Ce₃TcN₆ (No. 36) by ML-r2SCAN → ρλ figure of merit along the worst transport axis 243 ×10⁻¹⁶ Ω m²
HfCo₄Pd (No. 99) by ML-r2SCAN → ρλ figure of merit along the worst transport axis 19.4 ×10⁻¹⁶ Ω m²
Cu₂InPd₉ (No. 100) by ML-r2SCAN → ρλ figure of merit along the worst transport axis 10.6 ×10⁻¹⁶ Ω m²
Pr4PdCu (P2/m) by ML-r2SCAN+rVV10 → ρλ figure of merit along the worst transport axis 30.0 ×10⁻¹⁶ Ω m²
CaRh₂IrAl₄ (No. 166) by ML-r2SCAN → ρλ figure of merit along the worst transport axis 61 ×10⁻¹⁶ Ω m²
La₁₅FeGe₉ (No. 186) by ML-r2SCAN → ρλ figure of merit along the worst transport axis 105 ×10⁻¹⁶ Ω m²
Fe₄In₃Si (No. 25) by ML-r2SCAN → ρλ figure of merit along the worst transport axis 34.7 ×10⁻¹⁶ Ω m²
SnMnFeSb₂ (No. 119) by ML-r2SCAN → ρλ figure of merit along the worst transport axis 30.5 ×10⁻¹⁶ Ω m²